Estimates, from a fitted model

compound | ML-estimated electrical resistivity ρ [μΩ cm]
BaCdSi | 153
Gd2CdGe2 | 70
CePtIn3.2Zn0.8 | 37.3
TbCrAsO | 1819
Mn7Nb3 | 123
Co3Pt | 11.1
BiCrCu | 84
YFe4Sn6 | 159